Estimates, from a fitted model

# ML-estimated C33 [GPa]; ML-estimated modulus of compression [GPa]; ML-estimated total thermal conductivity [W/(m K)]; ML-estimated thermal expansion coefficient α [10⁻⁶/K]; ML-estimated Debye temperature [kelvins]
Y$_2$RuAl$_4$Ge$_2$: 165, 94, 16.8, 12, 360
Fe8Pt: 244, 161, 38.2, 11, 380
Ba$_6$ScVCu$_3$O$_{13}$: 136, 89, 1.59, 12, 331
Al$_{0.47}$Sc$_{0.53}$N: 315, 183, 13.5, 6.6, 791
Br$_3$Tl: 29.3, 12.7, 0.433, 35, 104
BaZrPr$_2$O$_6$: 223, 126, 2.15, 8, 401
CoTe1.6815S0.0885: 143, 81, 5.1, 13, 267
I4/mmm CeRe$_2$O$_{10}$: 87, 46.2, 3.12, 9, 248
RbNiH$_3$: 56, 28.1, 15.1, 27, 257
RuGe2: 304, 169, 6.1, 10, 444
P6$_3$/mmc Ta$_3$Ge: 315, 202, 11.8, 6.7, 257
Fe$_{0.15}$Co$_{0.85}$B$_{1.97}$: 475, 260, 25.3, 10, 798
P63mc Mg0.063Hf0.063Al0.874N0.9O0.1: 326, 189, 9.2, 4.3, 782
AsPd: 207, 120, 19.2, 14, 240
Br$_{0.98}$I$_{0.02}$: 19.7, 8.2, 0.70, 48, 115
SrZrP$_2$: 160, 81, 5.3, 11, 384
Sr$_2$Ca$_3$Fe$_2$I$_3$F$_{13}$: 68, 49.1, 1.20, 16, 273
Bi$_6$Pb$_2$Se$_9$S$_2$: 53, 46.0, 0.74, 16, 175
LuGa2: 132, 82, 21.2, 14, 282
Ca$_3$La$_2$Al$_6$In$_{14}$Rh: 107, 64, 17.0, 17, 241
ordered Si$_{0.75}$Ge$_{0.25}$S: 46.4, 27.4, 3.24, 11, 292
P4$_1$2$_1$2 Si$_4$V$_5$: 335, 179, 6.6, 10, 651
LuCu$_2$B$_2$C: 258, 160, 21.4, 9, 362
Tl$_3$AsO$_3$: 42.7, 25.5, 0.77, 23, 139
Fe$_{1.69}$Ti$_{0.31}$O$_3$: 295, 192, 5.9, 9, 573
Ca$_2$RuS$_4$: 114, 65, 1.91, 12, 303
Cs$_4$Tl$_2$FeCl$_{12}$: 26.7, 15.1, 0.60, 33, 136
Ge$_3$P: 93, 53, 8.2, 9, 320
RbSnCl$_3$ (rubidium tin trichloride): 28.6, 16.8, 0.65, 29, 161
Mg0.92Sb0.08: 61, 37.0, 42.5, 24, 337
CeMg$_2$: 66, 37.7, 12.1, 16, 244
AsTe$_2$: 36.1, 34.3, 7.8, 19, 170